Estimates, from a fitted model

Columns: ML-estimated enthalpy of formation [eV/atom]; ML-estimated melting point [kelvin]; ML-estimated incompressibility [gigapascals]
Au17Sn4 = -0.04 892 122
InCl3 = -1.4 681 13.4
GeAu = -0.01 680 95
Li3InN2 = -0.49 1287 89
BaSiS3 = -1.7 1361 30.5
Mn3Al2Ge3O12 = -2.4 1764 172
CeC2O6 (C2/m) = -2.2 991 46.3
CrPbS4 = -0.53 1087 40.2
NbAl1.53Cu0.47 = -0.46 1824 159
ScH3 = -0.52 1218 89
ScI3 (R-3) = -1.4 1020 14.0
BaSc3AlO7 = -3.7 2208 143
HoIO = -3.0 1753 41.4
BiB6BrO10 = -2.3 1060 48.7
S0.47Se0.53 = 0.01 389 10.7
CsAl3 = -0.10 958 32.6
ErBr = -1.5 1423 33.1
GeTl2S3 = -0.44 771 20.7
I2O7 = -0.14 465 28.2
Cu0.8Sr0.2AsO5.5H4 (P-1) = -1.2 760 44.4
Pr2O2(SiN2) (P-3m1) = -2.6 2000 125
Zr5As3 = -1.1 2339 125
CaO2 = -2.3 1671 109
YbHS (P21/c) = -1.5 1411 61
CaW2F10 = -2.9 859 34.8
Ba4Ga5Se11 = -1.5 1304 33.9
KCeO2 = -3.0 2058 76
Gd2VGa (Fm-3m) = -0.35 1395 60
ScPt2 = -1.0 2149 200
RbGaH4 = -0.23 467 10.1
Cs4KLaIrCl12 = -2.0 834 15.5
Ga7Se10 = -0.9 1268 46.1